Estimated by a model fitted to DFT

Formula  Functional  Remark  Result
cubic Ca(111)/hexagonal InGaO3(0001)  estimated r²SCAN+rVV10  this method failed a lab check: work of separation  work of interfacial separation 3.08 J m-2
Imma NiFe2O4(100) [spinel (110)] on P-4m2 InGaP2(100) [zincblende (110)]  estimated r²SCAN+rVV10  -  work of interfacial separation 1.54 J m-2
monoclinic As2Te3(001)/triclinic In4Sn3O12(100)  estimated r²SCAN+rVV10  -  work of interfacial separation 0.73 J m-2
Cu(001) on Ta-ended Ta2B(001) (CuAl2 structure)  estimated r²SCAN+rVV10  this method has passed no lab check, and failed one on pairs that react  work of separation (WoS) 4.26 J m-2
monoclinic ZrTe3(10-1)/hexagonal PdTe(10-10)  estimated r²SCAN+rVV10  -  work of interfacial separation 0.58 J m-2
cubic RbCl(100)/trigonal La2O3(0001)  estimated r²SCAN+rVV10  -  work of interfacial separation 0.36 J m-2
orthorhombic InI(010)/hexagonal GaN(11-20)  estimated r²SCAN+rVV10  -  work of interfacial separation 0.63 J m-2
CdI2-type PdTe2(0001)/cubic Laves phase YRh2(111)  estimated r²SCAN+rVV10  -  work of interfacial separation 2.49 J m-2